Rough figures, taken from calculations and perturbed at random

4H-SiC, complex of the C vacancy and interstitial H | approximate HSE06 | energy of the +3/+1 transition above the valence band top: 0.5 eV